Compound; Space group; Case; Theory; Remark; Result
Mg₁₄InGa₃O₂₀; P2/m; -; ML-r²SCAN; -; shear modulus 112 GPa
Nb₂MnGa₃ (011̄8) surface; R3̄m; -; ML-r²SCAN; -; work function 4.29 eV
Ba₃O(CO₄); I4/mcm; -; ML-r²SCAN; -; electron effective mass 1.14 electron masses
Hf₃Sr on an a-ZrO₂ substrate, with 7 interfacial O atoms per nm²; -; -; ML-r²SCAN; a learned potential made the glass; unrelaxed work of separation 3.29 J/m²
hafnium(0001)/lithium niobate-structured lithium tantalate (101̄0); -; -; ML-r²SCAN+rVV10 with HSE06 band edges; -; electron barrier 0.66 eV
Sr5Se4; P21/c; (10-2) surface; ML-RPBE; -; adsorption energy of O by RPBE -2.20 eV
barium magnesium niobate (Ba₃MgNb₂O₉); P3̄m1; F atom occupying an O lattice site (FO); ML-HSE; further charges may be stable; transition level above valence band (+1/0) 3.94 eV
potassium germyl (KGeH₃); R3m; (011̄5) facet; ML-r²SCAN+rVV10; -; surface energy 0.23 J/m²
Sb₃Ni on an a-HfO₂ substrate; -; -; ML-r²SCAN; a learned potential made the glass; unrelaxed work of separation 0.28 J/m²
YSbO₄; P2₁/c; -; ML-r²SCAN; -; static dielectric constant 14.7
MgHgSi2P4; I-4; Co on Mg's site; ML-r²SCAN with HSE06 band edges; further charges may be stable; transition level above valence band (0/-1) 1.61 eV
TlNaGeF₆; Pbcm; -; ML-r²SCAN; -; electronic permittivity 2.33
In₀.₁₈₇₅Al₀.₈₁₂₅As₀.₇₅Sb₀.₂₅/Zn₀.₁₂₅Cd₀.₁₈₇₅Mg₀.₆₈₇₅Se interface, coherently strained to (001)-oriented InP; -; -; ML-HSE06 + SOC; this method failed a lab check; electron barrier from the first layer into the second -0.34 eV
Ba3Au8Ge3; Pnnm; neutral Ba vacancy, Ba-rich; ML-r²SCAN; -; formation energy 3.42 eV
Na2TeO4; Fd-3m; -; ML-r²SCAN; -; mean lattice thermal conductivity with one isotope of each element at 300 K by the Boltzmann equation in r2SCAN 3.5 W/(m K)
Sb₃AsSe₆ (112̄6) surface; R3; -; ML-r²SCAN; -; ionization energy 5.22 eV
cobalt(0001)/rutile-structured zinc fluoride (110); -; -; ML-r²SCAN+rVV10 with HSE06 band edges; -; electron barrier 1.70 eV
Cu₄Au₂Fe₅; P2/m; -; ML-r²SCAN; -; plasma frequency 4.88 eV
gold(001)/β-NaFeO2-structured lithium gallate (010); -; -; ML-r²SCAN+rVV10; this method failed a lab check; work of separation 0.96 J/m²
NaLaTiO4; Pbcm; (110) surface, from the bulk band edges; ML-HSE; -; ionization energy 6.31 eV
Rb₂AgSrF₅; Cmc2₁; -; ML-r²SCAN+rVV10; -; hole mass 10.4 m_e
Ag₃Np₂Te₄ (010) surface; C2/c; -; ML-r²SCAN; -; adsorption energy of H by r2SCAN 0.26 eV
AlRhSe₃; Pnma; neutral vacancy on the Se sublattice (VSe), selenium chemical potential at its upper limit; ML-r²SCAN; -; formation energy 2.78 eV
NiAgAl₂; Fm3̄m; -; ML-r²SCAN; -; phonon-limited resistivity at 300 K 6.1 μΩ cm